Values estimated by a neural network for materials that may not exist (not calculations):

Calculations on melt-quenched amorphous silicon-arsenic-tellurium-sulfur (22 at.% Si, 20 at.% As, 19 at.% Te and 39 at.% S) with an ML model of a learned potential yield a density of 2.99 g/cm³. Calculations on melt-quenched amorphous Si$_{16.8}$Al$_{13.6}$Y$_{6.2}$O$_{63.4}$ with an ML model of a learned potential yield a density of 2.96 g/cm³. Calculations on melt-quenched amorphous Si$_{27.7}$La$_{9.2}$O$_{50.4}$N$_{12.6}$ with an ML model of a learned potential yield a density of 3.59 g/cm³. With an ML model of a learned potential, we obtain for melt-quenched amorphous silicon-arsenic-selenium (12 at.% Si, 26 at.% As and 62 at.% Se) a density of 3.77 g/cm³. Calculations on amorphous S44Sb16Se40 with an ML model of a learned potential yield a density of 3.76 g/cm³. Calculations on melt-quenched amorphous Y$_{13.5}$Al$_{9.5}$Si$_{9.1}$Ta$_{4.4}$O$_{63.6}$ with an ML model of a learned potential yield a density of 4.41 g/cm³. Calculations on amorphous Si77Sr23 oxynitride with 35% N with an ML model of a learned potential yield a density of 3.11 g/cm³. With an ML model of a learned potential, we obtain for amorphous Si47La36Y17 oxynitride with 6% N a density of 4.53 g/cm³. With an ML model of a learned potential, we obtain for melt-quenched amorphous La$_{18.5}$Si$_{10.4}$Al$_{6.9}$Sr$_{2.7}$O$_{61.5}$ a density of 4.73 g/cm³. With an ML model of a learned potential, we obtain for melt-quenched amorphous arsenic-tellurium-selenium (13 at.% As, 63 at.% Te and 24 at.% Se) a density of 5.34 g/cm³. Calculations on melt-quenched amorphous arsenic-antimony-tellurium-selenium (14 at.% As, 14 at.% Sb, 47 at.% Te and 25 at.% Se) with an ML model of a learned potential yield a density of 5.40 g/cm³. With an ML model of a learned potential, we obtain for amorphous La58Sb24Ge12Ti6 oxide a density of 5.41 g/cm³. With an ML model of a learned potential, we obtain for melt-quenched amorphous germanium-arsenic-sulfur (28 at.% Ge, 13 at.% As and 59 at.% S) a density of 2.91 g/cm³. With an ML model of a learned potential, we obtain for melt-quenched amorphous gallium-germanium-antimony-selenium-sulfur (10 at.% Ga, 23 at.% Ge, 21 at.% Sb, 4 at.% Se and 42 at.% S) a density of 4.20 g/cm³. With an ML model of a learned potential, we obtain for melt-quenched amorphous 36.8Y2O3-40.6SiO2-13.5Al2O3-9TiO2 (mol%) a density of 4.02 g/cm³. With an ML model of a learned potential, we obtain for melt-quenched amorphous germanium-silicon-antimony-selenium (33 at.% Ge, 12 at.% Si, 43 at.% Sb and 12 at.% Se) a density of 5.13 g/cm³. With an ML model of a learned potential, we obtain for melt-quenched amorphous gallium-arsenic-selenium-sulfur (14 at.% Ga, 15 at.% As, 21 at.% Se and 50 at.% S) a density of 3.32 g/cm³. Calculations on amorphous Al77Ti23 oxide with an ML model of a learned potential yield a density of 3.31 g/cm³. With an ML model of a learned potential, we obtain for amorphous Mg44Sb41La15 oxynitride with 30% N a density of 4.71 g/cm³. Calculations on amorphous La72Sb18Al10 oxide with an ML model of a learned potential yield a density of 5.56 g/cm³. With an ML model of a learned potential, we obtain for melt-quenched amorphous Sc$_{27}$Si$_{9.5}$La$_{1.5}$O$_{61.9}$ a density of 3.65 g/cm³. With an ML model of a learned potential, we obtain for melt-quenched amorphous silicon-selenium (22 at.% Si and 78 at.% Se) a density of 3.39 g/cm³. With an ML model of a learned potential, we obtain for amorphous Ga12Ge4Te50Se34 a density of 5.12 g/cm³. With an ML model of a learned potential, we obtain for melt-quenched amorphous gallium-germanium-arsenic-antimony-sulfur (6 at.% Ga, 6 at.% Ge, 17 at.% As, 11 at.% Sb and 60 at.% S) a density of 3.31 g/cm³. Calculations on melt-quenched amorphous La$_{16.4}$Si$_{16}$Zr$_{7.6}$O$_{36.6}$N$_{23.4}$ with an ML model of a learned potential yield a density of 5.01 g/cm³. Calculations on melt-quenched amorphous germanium-silicon-tellurium-selenium (3 at.% Ge, 26 at.% Si, 46 at.% Te and 25 at.% Se) with an ML model of a learned potential yield a density of 4.03 g/cm³. With an ML model of a learned potential, we obtain for melt-quenched amorphous Si$_{18.9}$Ta$_{13.1}$O$_{62.5}$N$_{5.4}$ a density of 4.26 g/cm³. With an ML model of a learned potential, we obtain for melt-quenched amorphous silicon-arsenic-selenium (20 at.% Si, 21 at.% As and 59 at.% Se) a density of 3.49 g/cm³. With an ML model of a learned potential, we obtain for melt-quenched amorphous Si$_{29.8}$Ti$_{5.6}$La$_{1.9}$O$_{41.4}$N$_{21.4}$ a density of 2.95 g/cm³. Calculations on melt-quenched amorphous germanium-silicon-tellurium-sulfur (8 at.% Ge, 21 at.% Si, 32 at.% Te and 39 at.% S) with an ML model of a learned potential yield a density of 3.17 g/cm³. With an ML model of a learned potential, we obtain for amorphous Si19Ga7Se60Te14 a density of 3.84 g/cm³. Calculations on amorphous Sc37Si33Al20Ti10 oxide with an ML model of a learned potential yield a density of 3.03 g/cm³.